% Ni6AsAgSe16: ML-estimated E_g = 0.79 electronvolts